Estimated by a model fitted to DFT

face-centered cubic Al(110) deposited on tetragonal SrHCl(001) was studied in estimated r2SCAN+rVV10 (remark: this method failed a lab check: work of separation), where its W_sep equals 0.26 J m-2.
Within estimated r2SCAN+rVV10, the V(110)/fluorite-structured CdF2(111) interface (remark: this method failed a lab check: a work of adhesion's change between two substrates) is found to have a W_sep of 2.34 J m-2.
Within estimated r2SCAN+rVV10, hexagonal Hf(10-10) deposited on hexagonal YSi2(10-10) is found to have a W_sep of 3.27 J m-2.
Within estimated r2SCAN+rVV10, A15 W(110) deposited on orthorhombic Ba2ZnSb2(011) (remark: this method failed a lab check: work of separation) is found to have a W_sep of 2.06 J m-2.
Within estimated r2SCAN+rVV10, Pmmn Cu3Sn(021) on Cmcm TiSi2(001) is found to have a W_sep of 2.31 J m-2.
Within estimated r2SCAN+rVV10, P4/mmm FePd(101) on P63/mmc Ti2AlN(0001) is found to have a W_sep of 4.83 J m-2.
Pm-3n Cr3Si(100) on Fd-3m LaMg2(111) was studied in estimated r2SCAN+rVV10, where its W_sep equals 2.97 J m-2.
orthorhombic WTe2(001) deposited on cubic ZrO2(111) was studied in estimated r2SCAN+rVV10 (remark: this method failed a lab check: work of separation), where its W_sep equals 0.43 J m-2.